{"formula": "AgRe4NO4", "sg": "P63/mmc, No. 194", "xc": "ML-r2SCAN", "plasma frequency [eV]": 2.81}
{"formula": "Pd7Sb3", "sg": "C2/m, No. 12", "xc": "ML-r2SCAN", "plasma frequency [eV]": 3.86}
{"formula": "ZrMg2Y3", "sg": "P4/mmm, No. 123", "xc": "ML-r2SCAN", "plasma frequency [eV]": 2.74}
{"formula": "Zn3Tm5", "sg": "P63/mcm, No. 193", "xc": "ML-r2SCAN", "plasma frequency [eV]": 2.07}
{"formula": "Sc6NiGe3Pd6", "sg": "Cmmm, No. 65", "xc": "ML-r2SCAN", "plasma frequency [eV]": 3.51}
{"formula": "Au2Cu6Rh", "sg": "Amm2, No. 38", "xc": "ML-r2SCAN", "plasma frequency [eV]": 4.79}
{"formula": "PtPd8Ta3Zr6Ca3", "sg": "R-3m, No. 166", "xc": "ML-r2SCAN", "plasma frequency [eV]": 2.59}
{"formula": "In2Fe4Sc3", "sg": "C2/m, No. 12", "xc": "ML-r2SCAN", "plasma frequency [eV]": 2.38}
{"formula": "Sc4CPS2", "sg": "P42/mmc", "xc": "ML-r2SCAN", "plasma frequency [eV]": 3.64}
{"formula": "Pd4Ag2Ta2ZrCa2", "sg": "Cmcm, No. 63", "xc": "ML-r2SCAN", "plasma frequency [eV]": 3.20}
{"formula": "MgIr2Ge", "sg": "Cmcm", "xc": "ML-r2SCAN", "plasma frequency [eV]": 4.48}
{"formula": "Nb3RhSe6", "sg": "P6322, No. 182", "xc": "ML-r2SCAN", "plasma frequency [eV]": 1.65}